| Crystal | Symmetry | Case | Theory | Energy of formation [eV] |
|---|---|---|---|---|
| MgNi$_4$O$_8$ | P6$_3$/mmc, No. 194 | neutral Mg vacancy, Mg-rich | ML-r2SCAN+U | 8.49 |
| BaTiV$_2$O$_8$ | P-3m1, No. 164 | neutral O vacancy, O-rich | ML-r²SCAN | 4.50 |
| Nb$_2$SiGeRu$_2$ | P1, No. 1 | neutral Nb vacancy, Nb-rich | ML-r²SCAN | 2.72 |
| C$_9$H$_8$N$_2$O$_2$S | P2$_1$, No. 4 | neutral O vacancy, O-rich | ML-r²SCAN | 2.19 |